Formula; Symmetry; Functional; F_vib(100 K) [meV atom⁻¹]
LiB2P2H11; P21/c; ML-r2SCAN+rVV10; 189.7